Estimates, from a fitted model

Columns: ML-estimated a lattice parameter [Å]; ML-estimated volume per atom [Å³]; ML-estimated thermal conductivity λ [W m⁻¹ K⁻¹]
SrYGeH [P3m1] 4.421, 22.1, 2.5
NiC12 [P6/mmm] 5.755, 8.82, 66
Ti0.72Fe0.28B2 [P6/mmm] 3.979, 8.25, 52
Sr2Mn2Sb2O [P63/mmc] 4.485, 24.9, 2.1
CoBr6C4N3F [R-3c] 10.86, 23.1, 1.5
Co3Ge0.4Sn1.6SeS [R-3m] 5.426, 15.84, 1.8
Zn0.97Ca0.03O [P63mc] 3.316, 12.19, 17
TmSb0.99Si0.01 [Fm-3m] 6.274, 28.4, 16
V0.31Ta0.69B2 [P6/mmm] 3.145, 8.55, 59
Ba3Ta2Cd0.96Ni0.04O9 [P-3m1] 5.846, 14.33, 2.2
MnFeGeRh [F-43m] 5.857, 12.93, 5.9
Tb3MnBi5 [P63/mcm] 8.91, 27.3, 6.0
LuTc [Pm-3m] 3.191, 19.66, 36
SrAs2F12 [P-4m2] 6.81, 14.54, 1.5
TaNb2Ge [Pm-3n] 4.841, 17.15, 13
B2ZnS4 [P63mc] 6.80, 16.00, 7.0